These calculated values have been blurred a little, so none is exact

Within approximate HSE06, Lu on Hf's site next to Sr on Hf's site in monoclinic HfO2 in P21/c is found to have a pairing energy (Fermi level at the conduction band minimum, energy released on pairing) of -0.48 eV.